compound & space group & case & functional & adsorption energy ΔE_O calculated with HSE06+D4 [eV] \\
\hline
ZrAsTe & Immm & (011) slab & an ML model of the study of adsorption in HSE06+D4 (starting from r2SCAN+rVV10's structures) & 0.52 \\